amorphous silicon titanium zirconium oxide (Ti/(Si+Ti+Zr) = 0.32, Zr/(Si+Ti+Zr) = 0.29) by ML-r2SCAN with HSE06's shift (remark: a learned potential made the glass; this method failed a lab check) => estimated Tauc gap 4.5 eV
CdAl₄Sb₄S [R3m], Al–Cd exchange defect, charge: 0 by ML-r2SCAN+rVV10 => energy to exchange two nearby atoms 0.7 eV
SiW on amorphous Al2O3 by ML-r2SCAN (remark: a learned potential made the glass) => unrelaxed work of separation 1.2 J/m²
AlPd₃Zn₂ [P4/mmm] by ML-r2SCAN => formation energy -0.7 eV/atom